ML-r2SCAN predicts that Bi and Ca on each other's sites in CaBi2O6 (P-31m) (charge: 0) has an E_f (close antisite pair) of 3.26 eV. ML-r2SCAN+D3 predicts that a-As₃₆Sb₁₈Te₃₂S₁₄ (at.%) (remark: a learned potential made the glass) has a predicted band gap excluding tail states of 1.17 eV.